Approximate values: calculated results with some random noise added.

The band offset CBM(SrGeO$_3$) − CBM(LaAlO$_3$) obtained with approximate dielectric-dependent hybrid with spin–orbit coupling for the junction between LaAlO$_3$ and SrGeO$_3$ (substrate: LaAlO$_3$(001)) (remark: this method failed a lab check: barrier for electrons) is about -3.2 eV.
The approximate dielectric-dependent hybrid with spin–orbit coupling functional places the band offset CBM(β-Al$_{0.75}$Ga$_{1.25}$O$_3$) − CBM(β-Al$_{0.5}$Ga$_{1.5}$O$_3$) for the junction between β-(Al$_{0.25}$Ga$_{0.75}$)$_2$O$_3$ and β-(Al$_{0.375}$Ga$_{0.625}$)$_2$O$_3$ (substrate: β-Al$_{0.75}$Ga$_{1.25}$O$_3$(−201)) at 0.61 eV.
Approximate HSE06 with spin–orbit coupling predicts the band offset CBM(In$_{0.1875}$Ga$_{0.8125}$As$_{0.6875}$Sb$_{0.3125}$) − CBM(In$_{0.0625}$Al$_{0.9375}$As$_{0.625}$Sb$_{0.375}$) for In0.0625Al0.9375As0.625Sb0.375/In0.1875Ga0.8125As0.6875Sb0.3125 on InP(001) to be -0.79 eV.
In this work, the band offset CBM(In$_{0.5625}$Ga$_{0.4375}$P) − CBM(GaAs) for the junction between GaAs and InGaP (In content 56.25%) (substrate: GaAs(001)) at the approximate HSE06 with spin–orbit coupling level is 0.32 eV.
Note that the approximate dielectric-dependent hybrid with spin–orbit coupling band offset CBM(SrTiO$_3$) − CBM(La$_{0.5}$Bi$_{0.5}$Ga$_{0.5}$Sc$_{0.5}$O$_3$) for La0.5Bi0.5Ga0.5Sc0.5O3/SrTiO3 on SrTiO3(001) (remark: this method failed a lab check: barrier for electrons) is -0.70 eV.
As for the junction between BiScO$_3$ and SrSnO$_3$ (substrate: BiScO$_3$(001)) (remark: this method failed a lab check: barrier for electrons), the band offset CBM(SrSnO$_3$) − CBM(BiScO$_3$) with approximate dielectric-dependent hybrid with spin–orbit coupling comes out at about -0.53 eV.
Turning to the junction between Si and SiGe (Ge content 75%) (substrate: Si$_{0.5}$Ge$_{0.5}$(001)), the approximate HSE06 with spin–orbit coupling band offset CBM(Si$_{0.25}$Ge$_{0.75}$) − CBM(Si) amounts to about 0.5 eV.
Note that the approximate HSE06 with spin–orbit coupling band offset CBM(AlP) − CBM(Al$_{0.0625}$Ga$_{0.9375}$As$_{0.3125}$P$_{0.6875}$) for Al0.0625Ga0.9375As0.3125P0.6875/AlP on GaP(001) is about -0.73 eV.
The short answer is that the approximate HSE06 with spin–orbit coupling band offset CBM(ZnTe) − CBM(CdSe) for CdSe/ZnTe on ZnTe(001) is 1.57 eV.
For the junction between InP and In$_{0.1875}$Al$_{0.8125}$As$_{0.875}$P$_{0.125}$ (substrate: InP(001)), the band offset CBM(In$_{0.1875}$Al$_{0.8125}$As$_{0.875}$P$_{0.125}$) − CBM(InP) expected from approximate HSE06 with spin–orbit coupling is 0.24 eV.
Evaluating the band offset CBM(LaInO$_3$) − CBM(LaScO$_3$) for the junction between LaScO$_3$ and LaInO$_3$ (substrate: LaScO$_3$(001)) (remark: this method failed a lab check: barrier for electrons) with approximate dielectric-dependent hybrid with spin–orbit coupling gives -1.18 eV.
For the junction between GaPSb (Sb content 37.5%) and GeSn (Sn content 3.125%) (substrate: Ge(110)) (remark: this method failed a lab check: barrier for electrons), the band offset CBM(Ge$_{0.96875}$Sn$_{0.03125}$) − CBM(GaP$_{0.625}$Sb$_{0.375}$) expected from approximate HSE06 with spin–orbit coupling is about -0.32 eV.
Here the band offset CBM(LaScO$_3$) − CBM(KNbO$_3$) for the junction between KNbO$_3$ and LaScO$_3$ (substrate: LaScO$_3$(001)) (remark: this method failed a lab check: barrier for electrons) is given by approximate dielectric-dependent hybrid with spin–orbit coupling as 3.37 eV.
The approximate HSE06 with spin–orbit coupling functional places the band offset CBM(Si$_{0.25}$Ge$_{0.75}$) − CBM(Si) for the junction between Si and SiGe (Ge content 75%) (substrate: Si$_{0.6875}$Ge$_{0.3125}$(001)) at about 0.55 eV.
Within the approximate HSE06 with spin–orbit coupling approximation, the band offset CBM(GaAs$_{0.8125}$P$_{0.1875}$) − CBM(Al$_{0.1875}$Ga$_{0.8125}$As$_{0.625}$P$_{0.375}$) for the junction between Al$_{0.1875}$Ga$_{0.8125}$As$_{0.625}$P$_{0.375}$ and GaAsP (P content 18.75%) (substrate: GaAs(001)) takes the value about -0.21 eV.
Next is the junction between InAlAs (In content 31.25%) and Al$_{0.9375}$Ga$_{0.0625}$As$_{0.6875}$Sb$_{0.3125}$ (substrate: InP(001)), where approximate HSE06 with spin–orbit coupling puts the band offset CBM(Al$_{0.9375}$Ga$_{0.0625}$As$_{0.6875}$Sb$_{0.3125}$) − CBM(In$_{0.3125}$Al$_{0.6875}$As) at 0.14 eV.
Within the approximate HSE06 with spin–orbit coupling approximation, the band offset CBM(Cd$_{0.875}$Mg$_{0.125}$S$_{0.4375}$Se$_{0.5625}$) − CBM(CdS$_{0.1875}$Se$_{0.8125}$) for the junction between CdSSe (Se content 81.25%) and Cd$_{0.875}$Mg$_{0.125}$S$_{0.4375}$Se$_{0.5625}$ (substrate: ZnTe(001)) takes the value about 0.49 eV.
Density functional theory with approximate HSE06 with spin–orbit coupling puts the band offset CBM(Al$_{0.75}$Ga$_{0.25}$N) − CBM(In$_{0.1875}$Ga$_{0.8125}$N) for In0.1875Ga0.8125N/Al0.75Ga0.25N on GaN(0001) at 1.34 eV.
